Surrogate-model predictions

[surrogate r²SCAN+rVV10] tetragonal AlInAs2 (100) [zincblende (110)] deposited on cubic CsPbCl3 (100): work of separation W_sep = 0.6 J/m²
[surrogate r²SCAN+rVV10] cubic Bi2Ru2O7 (110) deposited on cubic SrF2 (110) (remark: this method failed a lab check: work of separation): work of separation W_sep = 0.8 J/m²
[surrogate r²SCAN+rVV10] hexagonal Nb3S4 (11-20) deposited on tetragonal YB4 (110): work of separation W_sep = 1.5 J/m²
[surrogate r²SCAN+rVV10] cubic Pt (111) deposited on orthorhombic V2MoO8 (010) (remark: this method failed a lab check: work of separation): work of separation W_sep = 1.3 J/m²
[surrogate r²SCAN+rVV10] cubic AlAs (110) deposited on tetragonal PbClF (001): work of separation W_sep = 0.3 J/m²
[surrogate r²SCAN+rVV10] cubic Ag (110) deposited on monoclinic CoGe (110): work of separation W_sep = 2.2 J/m²
[surrogate r²SCAN+rVV10] interface between Pt3Sn (111) and KBr (001) (remark: this method failed a lab check: a work of adhesion's change between two substrates): work of separation W_sep = 0.5 J/m²
[surrogate r²SCAN+rVV10] Pm-3m TmTl(100) on Pnma IrGe(011): work of separation W_sep = 3.6 J/m²
[surrogate r²SCAN+rVV10] hexagonal MoC (10-10) deposited on cubic SrTiO3 (110) (remark: this method failed a lab check: work of separation): work of separation W_sep = 1.3 J/m²
[surrogate r²SCAN+rVV10] orthorhombic YF3 (010) deposited on rhombohedral RbPrSe2 (10-14): work of separation W_sep = 0.5 J/m²
[surrogate r²SCAN+rVV10] cubic YbHg (111) deposited on cubic Mg2Si (110) (remark: this method failed a lab check: work of separation): work of separation W_sep = 1.6 J/m²
[surrogate r²SCAN+rVV10] Cmcm BaPd(010) on Pm-3m VIr3(110): work of separation W_sep = 2.2 J/m²